Estimated by a model fitted to DFT

ThNiSn(110) covered by Zr₅Ge₃(101̄0) by surrogate r2SCAN+rVV10 (remark: this method failed a lab check: work of separation) => interfacial work of separation 2.87 J/m2
Na₃As(0001) covered by CuAl₂(110) by surrogate r2SCAN+rVV10 (remark: this method failed a lab check: work of separation) => interfacial work of separation 1.16 J/m2